| crystal | method | remark | electron Schottky barrier [eV] |
|---|---|---|---|
| RuO2(110) contact on SrCaSn(001) | ML-r2SCAN+rVV10 with HSE06 band edges | this method failed a lab check | 0.6 |
| YPt2(110) contact on LaRhO3(110) | ML-r2SCAN+rVV10 with HSE06 band edges | this method failed a lab check | 0.7 |
| Im-3m W(110) on Fm-3m Li2Se(110) | ML-r2SCAN+rVV10 with HSE06 band edges | this method failed a lab check | 0.7 |
| Fm-3m LaH2(111) on I41/a AgTcO4(112) | ML-r2SCAN+rVV10 with HSE06 band edges | this method failed a lab check | 0.2 |
| LaSe(100) contact on Rb3AuO(100) | ML-r2SCAN+rVV10 with HSE06 band edges | this method failed a lab check | -0.3 |
| YB12(110) contact on CrSBr(001) | ML-r2SCAN+rVV10 with HSE06 band edges | this method failed a lab check | 0.3 |
| Ag(110) contact on SmSF(001) | ML-r2SCAN+rVV10 with HSE06 band edges | this method failed a lab check; 4f levels left out | -0.2 |
| NdSb(100) contact on Li2S(111) | ML-r2SCAN+rVV10 with HSE06 band edges | this method failed a lab check; 4f levels left out | 2.1 |
| NiSi2(110) contact on LaOS(110) | ML-r2SCAN+rVV10 with HSE06 band edges | this method failed a lab check | 2.3 |
| P63/mmc Hf(0001) on Pnma MgB4(101) | ML-r2SCAN+rVV10 with HSE06 band edges | this method failed a lab check | 0.7 |
| I4/m Nb5Se4(110) on I4/mcm BaTe2(101) | ML-r2SCAN+rVV10 with HSE06 band edges | this method failed a lab check | 0.8 |
| ZrTe2(0001) contact on NaCl(100), coincidence cell 2 | ML-r2SCAN+rVV10 with HSE06 band edges | this method failed a lab check | 4.1 |